Estimated by a model fitted to DFT

Crystal; Symmetry; Case; Theory; Remark; Result
rutile tin dioxide; -; pair made of In on the Sn site and a vanadium interstitial defect; surrogate hybrid DFT (HSE06); shallow levels aren't counted; transition level above valence band (+1/0) 2.79 eV
c-boron arsenide; -; Hf_{B}-Si_{B} associate; ML-hybrid DFT (HSE06); shallow levels aren't counted; transition level above valence band (+1/0) 1.77 eV
zinc-blende aluminium arsenide; F-43m; C interstitial defect complexed with substitutional Br on the As site; ML-estimated hybrid DFT (HSE06); shallow levels aren't counted; transition level above valence band (+1/0) 0.7 eV
indium phosphide (InP); -; Cu_{In}-v_{In} associate; ML-estimated hybrid DFT (HSE06); shallow levels aren't counted; transition level above valence band (-2/-3) 1.19 eV
α-aluminum oxide; R3̄c; Fe_{Al}-Li_{Al} associate; ML-predicted hybrid DFT (HSE06); shallow levels aren't counted; transition level above valence band (-2/-3) 5.35 eV
anatase titanium dioxide; I4₁/amd; S_{O}-Clᵢ associate; estimated hybrid DFT (HSE06); shallow levels aren't counted; transition level above valence band (+7/+5) 1.65 eV
alpha-quartz silica; -; Sr_{Si}-Zr_{Si} associate; ML-hybrid DFT (HSE06); shallow levels aren't counted; transition level above valence band (-1/-2) 3.59 eV
polar orthorhombic hafnia; Pca2₁; C_{O}-Liᵢ associate; estimated hybrid DFT (HSE06); shallow levels aren't counted; transition level above valence band (+5/+3) 2.72 eV
3C-silicon carbide; -; Cl_{C}-S_{C} associate; ML-estimated hybrid DFT (HSE06); shallow levels aren't counted; transition level above valence band (+3/+2) 1.82 eV
cubic scandia; Ia3̄; Nb_{Sc}-v_{Sc} associate; surrogate hybrid DFT (HSE06); shallow levels aren't counted; transition level above valence band (-2/-3) 5.11 eV
zinc-blende SiGe; F-43m; Fe on Ge's site next to Sn on Ge's site, an ordered alloy; ML-predicted hybrid DFT (HSE06); shallow levels aren't counted; transition level above valence band (+1/0) 0.17 eV
monoclinic IGZO (InGaZnO₄); P2/m; Hf_{In}-Sn_{Zn} associate, ordered alloy; estimated hybrid DFT (HSE06); shallow levels aren't counted; transition level above valence band (+3/+2) 2.78 eV
zinc selenide (ZnSe); -; Ge_{Zn}-Zr_{Zn} associate; estimated hybrid DFT (HSE06); shallow levels aren't counted; transition level above valence band (+1/0) 1.91 eV
aluminum nitride (AlN); -; Hf_{Al}-N_{Al} associate; ML-predicted hybrid DFT (HSE06); shallow levels aren't counted; transition level above valence band (-1/-2) 4.15 eV
2H-molybdenum disulphide; -; Ti_{Mo}-Oᵢ associate; ML-predicted hybrid DFT (HSE06); shallow levels aren't counted; transition level above valence band (0/-1) 0.34 eV
zinc telluride (ZnTe); -; In_{Zn}-Ti_{Zn} associate; ML-hybrid DFT (HSE06); shallow levels aren't counted; transition level above valence band (+1/0) 1.91 eV
zircon-type hafnium silicate; -; In_{Hf}-v_{Hf} associate; ML-predicted hybrid DFT (HSE06); shallow levels aren't counted; transition level above valence band (+1/0) 0.74 eV
cubic yttria; -; N_{O}-Zn_{Y} associate; surrogate hybrid DFT (HSE06); shallow levels aren't counted; transition level above valence band (+3/+2) 1.5 eV
hexagonal La2O3; P-3m1; Al on La's site next to S on O's site; ML-predicted hybrid DFT (HSE06); shallow levels aren't counted; transition level above valence band (+6/+4) 1.22 eV
hexagonal boron nitride; -; Ba_{B}-v_{B} associate; surrogate hybrid DFT (HSE06); shallow levels aren't counted; transition level above valence band (-2/-3) 4.86 eV
diamond-cubic Ge; Fd-3m; Au on Ge's site next to Sn on Ge's site; ML-estimated hybrid DFT (HSE06); shallow levels aren't counted; transition level above valence band (0/-1) 0.21 eV
monoclinic zirconium dioxide; P2₁/c; Al_{Zr}-B_{Zr} associate; surrogate hybrid DFT (HSE06); shallow levels aren't counted; transition level above valence band (+1/0) 0.73 eV
C; Fd-3m; Bi on C's site next to S on C's site; estimated hybrid DFT (HSE06); shallow levels aren't counted; transition level above valence band (+1/0) 3.59 eV
rutile germania; -; F_{O}-K_{Ge} associate; surrogate hybrid DFT (HSE06); shallow levels aren't counted; transition level above valence band (0/-1) 1.22 eV
monoclinic HZO (HfZrO₄); Pc; Ge_{Hf}-Li_{Zr} associate, ordered alloy; ML-hybrid DFT (HSE06); shallow levels aren't counted; transition level above valence band (-1/-3) 1.76 eV
MgO; Fm-3m; interstitial Cr next to interstitial Mn; ML-estimated hybrid DFT (HSE06); shallow levels aren't counted; transition level above valence band (0/-1) 6.2 eV
silicon (Si); -; Ag_{Si}-As_{Si} associate; estimated hybrid DFT (HSE06); shallow levels aren't counted; transition level above valence band (0/-1) 0.83 eV
gallium arsenide (GaAs); -; B_{Ga}-K_{Ga} associate; ML-predicted hybrid DFT (HSE06); shallow levels aren't counted; transition level above valence band (0/-1) 0.44 eV
beta-gallium(III) oxide; -; Mo_{Ga}-v_{Ga} associate; surrogate hybrid DFT (HSE06); shallow levels aren't counted; transition level above valence band (+1/0) 1.22 eV
α-tin monoxide; P4/nmm; S_{O}-v_{O} associate; ML-estimated hybrid DFT (HSE06); shallow levels aren't counted; transition level above valence band (+2/0) 0.32 eV
β-silicon nitride; -; Cᵢ-Oᵢ associate; surrogate hybrid DFT (HSE06); shallow levels aren't counted; transition level above valence band (+1/0) 1.17 eV
Cu2O; Pn-3m; Na on Cu's site next to Te on O's site; ML-estimated hybrid DFT (HSE06); shallow levels aren't counted; transition level above valence band (+2/+1) 0.34 eV